* O4ScV (I41/amd), C substituting for O: ML-DFT-HSE06 (remark: further charges may be stable) (1+/0) donor level above the valence band 3.02 eV
* BeSe4Zn3 (Pmn21), Se-on-Zn antisite defect: ML-DFT-HSE06 (remark: further charges may be stable) (1+/0) donor level above the valence band 0.57 eV
* O6WY2 (P212121), interstitial O: ML-r2SCAN with HSE06 band edges (remark: further charges may be stable) (1+/0) donor level above the valence band 1.61 eV
* Mg2Sn (Pa-3), interstitial Mg: ML-r2SCAN with HSE06 band edges (remark: further charges may be stable) (1+/0) donor level above the valence band 0.23 eV
* topaz-type Al2F2GeO4, Co substituting for Al: ML-DFT-HSE06 (remark: further charges may be stable) (1+/0) donor level above the valence band 0.64 eV
* ordered Ba1.5Ca0.5Si (Ibam), La substituting for Ca: ML-DFT-HSE06 (remark: further charges may be stable) (1+/0) donor level above the valence band 0.31 eV
* BFN2Sr2 (Pnma), C substituting for N: ML-DD-RSH-CAM (remark: further charges may be stable) (1+/0) donor level above the valence band 1.32 eV
* AgK2Sb (Cmcm), Pd substituting for Ag: ML-r2SCAN+rVV10 with HSE06 band edges (remark: further charges may be stable) (1+/0) donor level above the valence band 0.31 eV
* BaNiO2 (Cmcm), Cl substituting for O: ML-DD-RSH-CAM (remark: further charges may be stable) (1+/0) donor level above the valence band 1.52 eV
* Al2GeSe4 (P-3m1), Br on Se's site: ML-r2SCAN with HSE06 band edges (remark: further charges may be stable) (1+/0) donor level above the valence band 1.30 eV
* AlLiSiTe4 (Pm), Te-on-Si antisite defect: ML-r2SCAN+rVV10 with HSE06 band edges (remark: further charges may be stable) (1+/0) donor level above the valence band 0.33 eV
* ZrNBr (R-3m), P on N's site: ML-DFT-HSE06 (remark: further charges may be stable) (1+/0) donor level above the valence band 0.78 eV
* CN2Y (R-3m), interstitial N: ML-DFT-HSE06 (remark: further charges may be stable) (1+/0) donor level above the valence band 0.93 eV
* O11Sr2V3Y (P-1), La substituting for Sr: ML-DFT-HSE06 (remark: further charges may be stable) (1+/0) donor level above the valence band 3.71 eV
* Ga2GeO5 (Cmcm), In substituting for Ga: ML-r2SCAN with HSE06 band edges (remark: further charges may be stable) (1+/0) donor level above the valence band 0.99 eV
* ordered MgSiAs1.5P0.5 (C2), Nb substituting for Si: ML-r2SCAN with HSE06 band edges (remark: further charges may be stable) (1+/0) donor level above the valence band 0.79 eV
* Bi4O11V2 (P-1), Ta substituting for vanadium: ML-r2SCAN with HSE06 band edges (remark: further charges may be stable) (1+/0) donor level above the valence band 0.67 eV
* Bi2Nb2O9Sr (Cmc21), Li substituting for Sr: ML-DD-RSH-CAM (remark: further charges may be stable) (1+/0) donor level above the valence band 1.14 eV
* Ga2WN4 (R-3), C on N's site: ML-DD-RSH-CAM (remark: further charges may be stable) (1+/0) donor level above the valence band 1.03 eV
* MnO5Ti2 (Cmcm), interstitial O: ML-DFT-HSE06 (remark: further charges may be stable) (1+/0) donor level above the valence band 0.57 eV
* Ba2Sr5ZnC4O12F8 (P3m1), F vacancy: ML-DFT-HSE06 (remark: further charges may be stable) (1+/0) donor level above the valence band 5.26 eV
* BiGaIr2S6 (P21/m), Si substituting for Ga: ML-DD-RSH-CAM (remark: further charges may be stable) (1+/0) donor level above the valence band 1.68 eV
* LuO4Ta (C2/c), N substituting for O: ML-r2SCAN with HSE06 band edges (remark: further charges may be stable) (1+/0) donor level above the valence band 1.71 eV
* Ag2InGaO4 (P-3m1), Cl on O's site: ML-r2SCAN with HSE06 band edges (remark: further charges may be stable) (1+/0) donor level above the valence band 1.68 eV